ML-r2SCAN+rVV10 gives the tetragonal Hf3Ge2 (110)/orthorhombic nickel germanide (011) interface a work function difference (film minus the substrate) of -0.5 eV.
ML-r2SCAN+rVV10 gives R-3m Ti8C5(01-15) on Pm-3m ScAl3(100) a work function difference (film minus the substrate) of -0.3 eV.
ML-r2SCAN with HSE06 band edges gives a Cd-on-Te antisite defect in CdCaTe2 (Pna2_1, orthorhombic) (in the growth that favours it most) (remark: further charges may be stable) a defect formation energy of the +2 charge state for EF at the valence band edge of -0.4 eV.
ML-r²SCAN gives Ba4BiRe2O12 (R-3m, rhombohedral) a spin polarization ratio at the Fermi level of 99 %.